Machine-learning estimates, not calculations

Q: What does ML-r2SCAN+rVV10 give for Pm-3m TmAu(110) on P213 PtAl(100)?
A: The ideal work of separation (W_sep) is 2.85 J m-2.

Q: What does ML-r2SCAN+rVV10 give for YZn(111) with an AuSn4(001) overlayer?
A: The ideal work of separation (W_sep) is 2.59 J m-2.